Estimates for ideal, clean interfaces

## Dy(0001)/hexagonal MoTe2(0001) junction
ML-predicted r²SCAN+rVV10 results
remark: this method failed a lab check: work of separation
W_sep: 1.7 J/m^2

## YGe(010)/CaCd2P2(10-11) junction
ML-predicted r²SCAN+rVV10 results
remark: this method failed a lab check: work of separation
W_sep: 1.4 J/m^2

## Mo(110) bonded to ZrC(001) (rock salt structure)
ML-predicted r²SCAN+rVV10 results
remark: this method has passed no lab check, and failed one on pairs that react
W_sep: 3.5 J/m^2

## Ag(100)/ZrSi2(010) junction
ML-predicted r²SCAN+rVV10 results
W_sep: 2.3 J/m^2